CrGeO5 in Cc by ML-r2SCAN → estimated E_gap 1.77 eV
C19H16ClNO2 in P-1 by ML-r2SCAN+rVV10 → estimated E_gap 2.74 eV
La2ScB2W2C5 in Cm by ML-r2SCAN → estimated E_gap 0.00 eV
Mo2BiS7 in P2/c by ML-r2SCAN → estimated E_gap 0.00 eV
Mn5Sc2Si18Sb4As3 in Cmcm by ML-PBEsol → estimated E_gap 0.00 eV
OsScSrO6 in P312 by ML-r2SCAN → estimated E_gap 0.09 eV
RhVMgGdSr in Pnma by ML-r2SCAN → estimated E_gap 0.00 eV
Ag6TeF12 in R-3 by ML-PBEsol → estimated E_gap 0.00 eV
Pd6Ga7In9ZnCa6 in C2/m by ML-r2SCAN → estimated E_gap 0.00 eV
GaNb8Si2S16F6 in P-3m1 by ML-vdW-DF3-opt2 → estimated E_gap 0.00 eV
W5Hf3Sr6O24 in P-1 by ML-r2SCAN+U → estimated E_gap 1.09 eV
Cu24BiAs7S32 in Cm by ML-r2SCANh → estimated E_gap 0.56 eV